Surrogate-model predictions

formula & theory & remark & result \\
\hline
Pm-3m NbRh3(110) on P6/mmm HfB2(0001) & ML-estimated r²SCAN+rVV10 & - & work of separation per unit area 6.07 J m⁻² \\
Be(0001)/Nb2C(01−12) (anti-CdI2 type) & ML-estimated r²SCAN+rVV10 & this method has passed no lab check, and failed one on pairs that react & interface separation energy 3.2 J m⁻² \\
Pm-3m Pd3Sn(110) on P4/mmm NbIr(101) & ML-estimated r²SCAN+rVV10 & - & work of separation per unit area 3.57 J m⁻² \\
Pa-3 CuS2(110) on Fm-3m Pt(100) & ML-estimated r²SCAN+rVV10 & - & work of separation per unit area 2.54 J m⁻² \\
La2O2Se(0001) (P-3m1) with a Ta2C(0001) (P-3m1) overlayer & ML-estimated r²SCAN+rVV10 & this method failed a lab check: work of separation & work of separation per unit area 1.72 J m⁻² \\
I4/mcm CoSn2(101) on I-42d CuInSe2(101) & ML-estimated r²SCAN+rVV10 & this method failed a lab check: work of separation & work of separation per unit area 0.79 J m⁻² \\
Pm-3m PdCu3(111) on Pnma GeSe(100) & ML-estimated r²SCAN+rVV10 & this method failed a lab check: work of separation & work of separation per unit area 1.4 J m⁻² \\
CdAs2(110) (I4_122) with a CrB4(001) (Pnnm) overlayer & ML-estimated r²SCAN+rVV10 & this method failed a lab check: work of separation & work of separation per unit area 1.55 J m⁻² \\
HfO2(111) (Fm-3m) with an Al4CO4(110) (Cmc2_1) overlayer & ML-estimated r²SCAN+rVV10 & - & work of separation per unit area 1.33 J m⁻² \\
NiGe(011) (Pnma) with a LaZn(100) (Pm-3m) overlayer & ML-estimated r²SCAN+rVV10 & - & work of separation per unit area 2.78 J m⁻² \\
Fm-3m Rh(110) on I4/mcm Ta2B(001) & ML-estimated r²SCAN+rVV10 & - & work of separation per unit area 5.85 J m⁻² \\
Ba2SnO4(001) (I4/mmm) with a NdN(100) (Fm-3m) overlayer & ML-estimated r²SCAN+rVV10 & - & work of separation per unit area 0.76 J m⁻² \\
Pm-3n Cr3Si(100) on Fm-3m PbSe(110) & ML-estimated r²SCAN+rVV10 & this method failed a lab check: work of separation & work of separation per unit area 1.89 J m⁻² \\
C2/m TaAs2(10-1) on Fm-3m Cu(100) & ML-estimated r²SCAN+rVV10 & - & work of separation per unit area 2.05 J m⁻² \\
ScNbO4(110) (P2/c) with a NiSi3P4(102) (I-42m) overlayer & ML-estimated r²SCAN+rVV10 & - & work of separation per unit area 1.21 J m⁻² \\
PtS(112) (P4_2/mmc) with an YP(100) (Fm-3m) overlayer & ML-estimated r²SCAN+rVV10 & this method failed a lab check: work of separation & work of separation per unit area 1.7 J m⁻² \\
Pnma FeB(001) on P-4m2 AlInP2(100) [zincblende (110)] & ML-estimated r²SCAN+rVV10 & this method failed a lab check: work of separation & work of separation per unit area 1.88 J m⁻² \\
TiAl(101)/SnO(001) (litharge type) & ML-estimated r²SCAN+rVV10 & this method failed a lab check: a work of adhesion's change between two substrates & interface separation energy 1.04 J m⁻² \\
Y3TaO7(010) (C222_1) with a Cu2WS4(001) (I-42m) overlayer & ML-estimated r²SCAN+rVV10 & - & work of separation per unit area 0.53 J m⁻² \\
BiI3(01-12) (R-3) with a Rb2S(110) (Fm-3m) overlayer & ML-estimated r²SCAN+rVV10 & - & work of separation per unit area 0.69 J m⁻² \\
GeTe(11-20) (R3m) with a TiAl(101) (P4/mmm) overlayer & ML-estimated r²SCAN+rVV10 & this method failed a lab check: work of separation & work of separation per unit area 1.73 J m⁻² \\
Fm-3m HfB12(111) on Pnma Cr3C(010) & ML-estimated r²SCAN+rVV10 & - & work of separation per unit area 6.93 J m⁻² \\
Fd-3m ScNi2(100) on Pm-3m CoGa(110) & ML-estimated r²SCAN+rVV10 & - & work of separation per unit area 3.51 J m⁻² \\
Ag(111) (Fm-3m) with a Nb3Te(111) (Pm-3n) overlayer & ML-estimated r²SCAN+rVV10 & - & work of separation per unit area 2.35 J m⁻² \\